Output of a DFT surrogate for materials that may not exist

Crystal; Space group; Case; Method; Remark; Result
bilayer InGaSe3; -; -; ML-r2SCAN+rVV10; this method failed a lab check; work of separation 0.255 J/m²
Ag8Te9P4S3(010); Pccm, orthorhombic; from the bulk band edges; ML-hybrid DFT (HSE06); -; ionization energy 5.26 eV
NiIrF6; P-31c; -; ML-r2SCAN+U; -; mean electron mass 17.7 m_e
glassy Ga2O3-ZrO2 (38.7 mol% ZrO2, balance Ga2O3); -; -; ML-r2SCAN+rVV10; a learned potential made the glass; formation energy -2.43 eV/atom